Surrogate-model predictions

| formula | method | remark | result |
|---|---|---|---|
| Cmcm AgCuS(001) on P-3m1 SnSe2(0001) | surrogate r2SCAN+rVV10 | - | separation work 0.48 J/m2 |
| Cu(111) on a LaCu2(10-11) substrate | surrogate r2SCAN+rVV10 | - | separation work 2.64 J/m2 |
| TaAs2(20-1) on a Ca2GeO4(100) substrate | surrogate r2SCAN+rVV10 | this method failed a lab check: work of separation | separation work 0.6 J/m2 |
| Pnma GdScO3(001) on Pm-3m BaSnO3(110) | surrogate r2SCAN+rVV10 | - | separation work 3.2 J/m2 |
| Cmcm TiSi2(001) on Pnma SrHfO3(001) | surrogate r2SCAN+rVV10 | this method failed a lab check: work of separation | separation work 1.7 J/m2 |
| Nb2O5(110) (B-type pentoxide structure)/Ce(001) interface | surrogate r2SCAN+rVV10 | this method failed a lab check: a work of adhesion's change between two substrates | ideal work of separation (W_sep) 3.05 J/m2 |
| CuAl2(211) on an Ir(111) substrate | surrogate r2SCAN+rVV10 | - | separation work 4.69 J/m2 |
| Ru2Si(100) on a PtSi(101) substrate | surrogate r2SCAN+rVV10 | - | separation work 4.12 J/m2 |
| AgYTe2(100) on a CaCrO4(101) substrate | surrogate r2SCAN+rVV10 | - | separation work 0.54 J/m2 |
| R-3m RbTbSe2(10-11) on P63mc GaN(10-10) | surrogate r2SCAN+rVV10 | - | separation work 0.6 J/m2 |
| Im-3m Cr(110) on F-43m NbRuSb(100) | surrogate r2SCAN+rVV10 | this method failed a lab check: work of separation | separation work 2.77 J/m2 |
| NbGa3(001) on a NbO(100) substrate | surrogate r2SCAN+rVV10 | - | separation work 3.5 J/m2 |